Q: What does ML-PBEsol give for V(In)× in cubic Tm-Fe-In compound TmFe₂In in Fm3̄m (indium chemical potential at its upper limit)?
A: The E_form is 2.18 eV.

Task: estimate the ML-r²SCAN result for V(Mn)× in monoclinic barium manganese oxide Ba₈Mn₈O₂₁ in C2 (manganese chemical potential at its upper limit).
Answer: E_form 4.60 eV

Q: What does ML-r²SCAN give for V(Mg)× in orthorhombic Cs-Au-Mg compound CsAuMg₂ in Cmcm (magnesium chemical potential at its upper limit)?
A: The E_form is 0.96 eV.

Q: What does ML-r²SCAN+rVV10 give for V(Se)× in monoclinic copper cadmium gold selenide CuCd₂AuSe₄ in Cm (selenium chemical potential at its upper limit)?
A: The E_form is 0.85 eV.